Calculated results with some random noise added

1. monoclinic HfO2 (P21/c), empty O lattice site adjacent to one Si atom in place of a host Hf atom: approximate HSE06 ε(-1/-2) referenced to the valence band edge 5.23 eV